formula	space group	method	estimated band-gap deformation potential dE_g/d ln V [eV]
K2HTeSO5F3	P2_1/c	ML-r²SCAN	-0.30